Compound & Symmetry & Theory & Average sound velocity [km s⁻¹] \\
\hline
hexagonal Ta$_{2}$Mn$_{3}$Al & P6$_{3}$/mmc & ML-DFT (r2SCAN) & 3.70 \\
Cu3NiSbRhWO11 & P42nm & ML-r2SCAN+U & 3.61 \\
NdCo2B2 & Fddd & ML-DFT (r2SCAN) & 3.51 \\
rhombohedral Y$_{3}$Pd$_{7}$Mo$_{2}$ & R$\bar{3}$m & ML-DFT (r2SCAN) & 2.60 \\
trigonal Ti$_{3}$Te$_{4}$Se$_{2}$ & P3m1 & ML-r2SCAN+rVV10 & 2.11 \\
CrVO6 & P21/c & ML-r2SCAN+U+rVV10 & 2.42 \\
Zn6InGa2 & P4/mmm & ML-DFT (r2SCAN) & 1.68 \\
BeAg2TeSe & P3m1 & ML-r2SCAN+rVV10 & 1.78 \\
AgGa4Zn3 & C2/m & ML-DFT (r2SCAN) & 1.72 \\
tetragonal GeS$_{2}$ (germanium disulfide) & P4/m & ML-DFT (r2SCAN) & 2.11 \\
anti-Th3P4-type Y$_{4}$Sb$_{3}$ & - & ML-DFT (r2SCAN) & 2.69 \\
orthorhombic YZrNb$_{4}$N & Amm2 & ML-DFT (r2SCAN) & 2.95 \\
orthorhombic K$_{2}$S$_{3}$ (potassium trisulfide) & Cmc2$_{1}$ & ML-r2SCAN+rVV10 & 2.64 \\
tetragonal La$_{3}$Rh$_{2}$Sc & P$\bar{4}$m2 & ML-DFT (r2SCAN) & 1.55 \\
rhombohedral Sr$_{2}$PdPtGa$_{6}$ & R$\bar{3}$m & ML-DFT (r2SCAN) & 2.56 \\
cubic Ni$_{4}$InBi$_{12}$ & Im$\bar{3}$ & ML-r2SCAN+rVV10 & 1.69 \\